ML-r2SCAN predicts that ScNb2O6 (#2) has a predicted band-gap deformation potential dE_g/d ln V of 2.10 eV.
ML-r2SCAN gives AgCuY2O4 (#187) a predicted band-gap deformation potential dE_g/d ln V of -2.20 eV.
ML-r2SCAN+rVV10 predicts that BaCr3Sn2Te4S4 (#11) has a predicted band-gap deformation potential dE_g/d ln V of 1.16 eV.
ML-r2SCAN predicts that C3MgO4 (#47) has a predicted band-gap deformation potential dE_g/d ln V of 2.04 eV.